ML-r2SCAN+rVV10 with HSE06 band edges predicts that a hexagonal BeO(10-10)/cubic MgAl2O4(100) junction has a VBO (film relative to the substrate) of 0.77 eV.